Estimated by a model fitted to DFT

When cubic Fe(100) on an orthorhombic V2C(110) substrate is calculated with ML-predicted r²SCAN+rVV10, the work of separation is 4.9 J/m².
When hexagonal Ti3Al(10-10) on a cubic ZrIr3(111) substrate is calculated with ML-predicted r²SCAN+rVV10, the work of separation is 5.4 J/m².
When tetragonal MoB(001) on a cubic LuRh2(111) substrate is calculated with ML-predicted r²SCAN+rVV10, the work of separation is 4.8 J/m².
We ran ML-predicted r²SCAN+rVV10 on TaN(10-10) [P-6m2] on a cubic Pd(100) substrate and found that its work of separation is 2.6 J/m².
We ran ML-predicted r²SCAN+rVV10 on monoclinic TlAsS2(001) on an orthorhombic SrN6(001) substrate and found that its work of separation is 0.3 J/m².
We ran ML-predicted r²SCAN+rVV10 on I4/mmm Ca2ZnN2(001) on Pnma TlAgTe(100) and found that its work of separation is 0.5 J/m².
When P213 RhSi(110) on Cmce CoGe2(201) is calculated with ML-predicted r²SCAN+rVV10, the work of separation is 2.6 J/m².
We ran ML-predicted r²SCAN+rVV10 on hexagonal Ru(10-11) on an orthorhombic Pd3B(110) substrate and found that its work of separation is 4.3 J/m².
When hexagonal Tc(0001) on an orthorhombic YScO3(110) substrate is calculated with ML-predicted r²SCAN+rVV10 (remark: this method failed a lab check: work of separation), the work of separation is 1.6 J/m².
We ran ML-predicted r²SCAN+rVV10 on cubic ZrB12(111) on a cubic MgAu(111) substrate and found that its work of separation is 2.6 J/m².
When hexagonal NbAu2(11-20) on an orthorhombic K2PtS2(001) substrate is calculated with ML-predicted r²SCAN+rVV10 (remark: this method failed a lab check: work of separation), the work of separation is 0.6 J/m².
When cubic PbS(111) on a rhombohedral GaGeTe(0001) substrate is calculated with ML-predicted r²SCAN+rVV10, the work of separation is 0.3 J/m².
When tetragonal FePt(101) on a tetragonal Ir3Si(110) substrate is calculated with ML-predicted r²SCAN+rVV10, the work of separation is 4.3 J/m².
We ran ML-predicted r²SCAN+rVV10 on cubic YNi2(100) on a cubic Gd2Ti2O7(100) substrate (remark: this method failed a lab check: work of separation) and found that its work of separation is 2.7 J/m².
We ran ML-predicted r²SCAN+rVV10 on I-42m Cu2HgSiTe4(103) on R3m MoS2(0001) and found that its work of separation is 0.3 J/m².
When Fm-3m TiC(100) on P63/mmc Pm(0001) is calculated with ML-predicted r²SCAN+rVV10, the work of separation is 2.6 J/m².
We ran ML-predicted r²SCAN+rVV10 on TiSi2(010) [Cmcm] on a cubic LaRh2(110) substrate and found that its work of separation is 4.1 J/m².
When orthorhombic Na3AgO2(001) on a cubic ZnS(100) substrate is calculated with ML-predicted r²SCAN+rVV10, the work of separation is 1.1 J/m².
When P6/mmm HfB2(11-20) on P63/mmc Ti2GaN(0001) is calculated with ML-predicted r²SCAN+rVV10, the work of separation is 4.8 J/m².
We ran ML-predicted r²SCAN+rVV10 on Imma MgB7(011) on Pnnm FeP2(010) and found that its work of separation is 2.5 J/m².
We ran ML-predicted r²SCAN+rVV10 on Tl(0001) on MgB-ended MgB2(10−14) (aluminium diboride structure) (remark: this method has passed no lab check, and failed one on pairs that react) and found that its work of separation is 1.3 J/m².
When orthorhombic MoP2(010) on a tetragonal ZnF2(110) substrate is calculated with ML-predicted r²SCAN+rVV10 (remark: this method failed a lab check: work of separation), the work of separation is 0.3 J/m².
We ran ML-predicted r²SCAN+rVV10 on cubic LaBi(100) on a tetragonal Nb4N5(100) substrate and found that its work of separation is 1.1 J/m².
We ran ML-predicted r²SCAN+rVV10 on trigonal Pr2O3(0001) on an orthorhombic MgTi2O5(001) substrate and found that its work of separation is 1.5 J/m².
We ran ML-predicted r²SCAN+rVV10 on tetragonal V3B2(100) on a cubic ZnTe(110) substrate (remark: this method failed a lab check: work of separation) and found that its work of separation is 2 J/m².
When hexagonal MgB2(10-11) on a hexagonal Y5Si3(0001) substrate is calculated with ML-predicted r²SCAN+rVV10, the work of separation is 2.7 J/m².
We ran ML-predicted r²SCAN+rVV10 on CoAl(110) on LaAlO3(10−10) (rhombohedral perovskite structure) (remark: this method failed a lab check: a work of adhesion's change between two substrates) and found that its work of separation is 1.1 J/m².
When Cmcm YGe3(010) on I41/amd YSi2(001) is calculated with ML-predicted r²SCAN+rVV10, the work of separation is 2.5 J/m².
When cubic LaCd(100) on a monoclinic CoGe(100) substrate is calculated with ML-predicted r²SCAN+rVV10, the work of separation is 3.1 J/m².
We ran ML-predicted r²SCAN+rVV10 on cubic Ar(111) on an orthorhombic Ag2SO4(001) substrate and found that its work of separation is 0.2 J/m².
When orthorhombic TaB(010) on a cubic InSb(110) substrate is calculated with ML-predicted r²SCAN+rVV10 (remark: this method failed a lab check: work of separation), the work of separation is 2.9 J/m².
We ran ML-predicted r²SCAN+rVV10 on Cu(111) on top of Si3N4(10−10) (β-silicon nitride structure) (remark: this method failed its lab check) and found that its work of separation is 2.1 J/m².